{"compound": "Fe/AlN(10-10) metal-semiconductor junction", "method": "ML-r2SCAN meta-GGA", "interfacial energy γ [J/m2]": 4.6}
{"compound": "YPt3/H-terminated diamond(100) metal-semiconductor junction", "method": "ML-r2SCAN meta-GGA", "interfacial energy γ [J/m2]": 1.6}